Estimates for ideal, clean interfaces

NdPt2(100) on a SrRuO3(010) substrate
functional: surrogate r2SCAN+rVV10
work of separation W_sep: 4.68 J m⁻²

NiAs(10-11) on a BaGeO3(001) substrate
functional: surrogate r2SCAN+rVV10
remark: this method failed a lab check: work of separation
work of separation W_sep: 1.03 J m⁻²

YRh2(111) on a BaO2(001) substrate
functional: surrogate r2SCAN+rVV10
remark: this method failed a lab check: work of separation
work of separation W_sep: 3.62 J m⁻²

Ir(100) on an AlAs(110) substrate
functional: surrogate r2SCAN+rVV10
remark: this method failed a lab check: work of separation
work of separation W_sep: 4 J m⁻²

LiAlGe(110) on a RbNdS2(10-14) substrate
functional: surrogate r2SCAN+rVV10
work of separation W_sep: 0.65 J m⁻²

Ru5Si3(110) on a Ca(110) substrate
functional: surrogate r2SCAN+rVV10
work of separation W_sep: 3 J m⁻²

Nb5Te4(110) on a LiGa(111) substrate
functional: surrogate r2SCAN+rVV10
work of separation W_sep: 0.62 J m⁻²

ScGe2(010) on a Zr3Te(110) substrate
functional: surrogate r2SCAN+rVV10
work of separation W_sep: 4.29 J m⁻²

Cd(10-10) on a LiO(0001) substrate
functional: surrogate r2SCAN+rVV10
remark: this method failed a lab check: work of separation
work of separation W_sep: 0.84 J m⁻²

Pnma PdGe(111) on Pm-3m ScPt(110)
functional: surrogate r2SCAN+rVV10
work of separation W_sep: 2.46 J m⁻²

Y3TaO7(100) on an InP(110) substrate
functional: surrogate r2SCAN+rVV10
work of separation W_sep: 1 J m⁻²

Ta2C(0001) on a Sr3P2O8(0001) substrate
functional: surrogate r2SCAN+rVV10
remark: this method failed a lab check: work of separation
work of separation W_sep: 0.42 J m⁻²

Pm-3m YB6(111) on R-3m Ba3Nb2O8(0001)
functional: surrogate r2SCAN+rVV10
remark: this method failed a lab check: work of separation
work of separation W_sep: 1.08 J m⁻²

Ca(111)/LiF(001) (rock salt type)
functional: surrogate r2SCAN+rVV10
remark: this method failed a lab check: a work of adhesion's change between two substrates
work of separation W_sep: 0.25 J m⁻²

Fm-3m NaBr(100) on Cmce Ba5Sb4(100)
functional: surrogate r2SCAN+rVV10
work of separation W_sep: 0.35 J m⁻²

Nb3Ge(100) on a SrRuO3(010) substrate
functional: surrogate r2SCAN+rVV10
work of separation W_sep: 4.62 J m⁻²